A fitted model's guesses for materials that may not exist (not calculations):

Mn in dilute solid solution in Bi-II was studied in ML-r²SCAN+rVV10, where its solution energy referenced to the solute's elemental chemical potential equals 0.73 eV. Within ML-r²SCAN+rVV10, Ag1 Ca1 Sc1 Se3 in #63 is found to have a mean κ_lat at 300 K with no phonon–isotope scattering (r2SCAN phonon BTE) of 1.16 W/m·K. Within ML-r²SCAN+rVV10, tetragonal BaCu2O2(112)/cubic gallium phosphide (111)B, lattice match 2 (remark: this method failed a lab check) is found to have an ideal work of separation of 1.58 J/m^2. the silver(111)/single-layer WSi2N4 contact was studied in ML-r²SCAN+rVV10 with HSE06 band edges (remark: this method failed a lab check), where its ΦBn equals 0.67 eV. Within ML-r²SCAN+U, Co2 F7 K3 in #5 is found to have a CBM effective mass of 25.2 mₑ. Within ML-DFT-r2SCAN, Ag1 As8 La1 Na4 in #160 (at 300 K) is found to have a lattice thermal conductivity κl in the absence of isotopic disorder of 0.67 W/m·K. I6 In1 Na2 Pu1 in #146 was studied in ML-DFT-HSE06, where its estimated band gap Eg equals 2.20 eV. Fm-3m ErSb(100) on Fm-3m ThN(100) was studied in ML-r²SCAN+rVV10 (remark: this method failed a lab check), where its ideal work of separation equals 1.38 J/m^2. The (211) surface plane of ordered MgTe0.75S0.25 in #215 was studied in ML-DFT-r2SCAN, where its γ_surf equals 0.58 J/m^2. Ag1 Lu1 O1 Te1 in #1 was studied in ML-DFT-r2SCAN, where its static εr equals 19.8. Within ML-r²SCAN on a learned potential's paths, migration of the O vacancy in Cu15 O16 in #12 (path: the easiest) is found to have a barrier height for migration of 0.92 eV. A P atom occupying a Se lattice site (P_Se) in Mg1 Se1 in #225 (in the growth that favours it most) was studied in ML-r²SCAN with HSE06 band edges (remark: further charges may be stable), where its ΔHf (EF = E_VBM + Eg/2) equals 0.74 eV.